Machine-learning estimates, not calculations

formula & method & remark & result \\
\hline
fluorite-type NiSi₂(111)/Cu3Au-type PaIr₃(111) interface & ML-predicted r²SCAN+rVV10 & - & work of separation (WoS) 3.56 J/m² \\
TiAl(101) on CaWO4(001) (scheelite structure) & ML-predicted r²SCAN+rVV10 & this method failed a lab check: a work of adhesion's change between two substrates & interfacial cleavage energy 1.44 J/m² \\
fcc Rh(111)/monoclinic In₂Ge₂O₇(010) interface & ML-predicted r²SCAN+rVV10 & this method failed a lab check: work of separation & work of separation (WoS) 1.61 J/m² \\
Co(0001)/MgB-terminated MgB₂(101̄4) stack & ML-predicted r²SCAN+rVV10 & this method has passed no lab check, and failed one on pairs that react & interfacial cleavage energy 3.16 J/m² \\
trigonal Ti₂O(101̄0)/foordite SnNb₂O₆(001) interface & ML-predicted r²SCAN+rVV10 & this method failed a lab check: work of separation & work of separation (WoS) 3.41 J/m² \\
hexagonal NbB₂(0001)/orthorhombic Si₂N₂O(100) interface & ML-predicted r²SCAN+rVV10 & this method failed a lab check: work of separation & work of separation (WoS) 3.49 J/m² \\
I4/mmm WSi2(110) on Pm-3m LaMg(100) & ML-predicted r²SCAN+rVV10 & - & work of separation (WoS) 2.8 J/m² \\
P-4m2 Ga2AsP(100) [zincblende (110)] on P4/nmm BiOI(001) & ML-predicted r²SCAN+rVV10 & - & work of separation (WoS) 0.19 J/m² \\